Calculated results with some random noise added

Calculations on a V_Si vacancy in 4H-SiC with approximate HSE06 (remark: v_Si can rearrange into a lower defect) yield a E(0/-1) − E_VBM of 1.32 eV.

Calculations on the C_Ga-In_Ga complex in wurtzite GaN in P63mc with approximate HSE06 yield a transition level above valence band (+2/+1) of -0.21 eV.